Learned estimates of DFT results for possibly hypothetical materials (not first-principles results)

compound  symmetry  method  remark  highest-frequency Γ mode without LO–TO splitting [cm^-1]
Sc$_{8}$Sn$_{4}$Te$_{6}$Se$_{3}$  Cmmm, No. 65  ML-DFT (r2SCAN)  without LO-TO splitting  257
Sr$_{2}$Ag$_{2}$O$_{3}$  P$\bar{1}$, No. 2  ML-PBEsol+U  without LO-TO splitting  518
SrCu$_{2}$F$_{6}$  P2$_{1}$/m, No. 11  ML-DFT (r2SCAN)  without LO-TO splitting  520
MgW  Cmmm, No. 65  ML-DFT (r2SCAN)  without LO-TO splitting  315